Q: What does ML-r²SCAN give for rhombohedral Ca4 Pd1 Pt3 Si4 (R3)?
A: The rigidity modulus is 39.4 GPa.

Q: What does ML-r²SCAN+rVV10 give for amorphous Zr64Mg25Si11 oxide (remark: a learned potential made the glass)?
A: The Young's modulus is 130 GPa.

Q: What does ML-r²SCAN+rVV10 give for non-crystalline ZnO-In2O3-La2O3 (24.3 mol% In2O3 and 14.6 mol% La2O3, balance ZnO) (remark: a learned potential made the glass)?
A: The E_form is -2.11 eV atom⁻¹.

Task: estimate the ML-r²SCANh result for Rb4CdV5O15Cl (P4).
Answer: εs 10.1

Task: estimate the ML-r²SCAN result for amorphous Al52Ca36P12 oxide (remark: a learned potential made the glass).
Answer: static dielectric constant 9.1

Task: estimate the ML-r²SCAN+rVV10 result for the K-terminated KMgF3 (001) (cubic perovskite structure)/K (110) interface (remark: this method failed a lab check).
Answer: interface separation energy 0.19 J/m^2

Task: estimate the ML-r²SCAN+rVV10 result for Rh(111) on Ta2C(0001) (anti-CdI2 structure) (remark: this method failed a lab check).
Answer: interface separation energy 6.32 J/m^2

Q: What does ML-r²SCAN+rVV10 give for trigonal Ba1 Na1 Np1 S4 (P3m1)?
A: The me* is 5.8 mₑ.